HoRhGe2 in Immm | ML-r2SCAN | B_0: 125 GPa
triclinic C18H16N2O in P-1 | ML-r²SCAN+rVV10 | B_0: 13 GPa